These calculated values have been blurred a little, so none is exact

According to approximate HSE06, B on Si's site next to S on C's site in 4H-SiC has a binding energy (positive if they attract) (B_Si(-1) + S_C(+2) → B_Si–S_C(+1)) of 2.17 eV.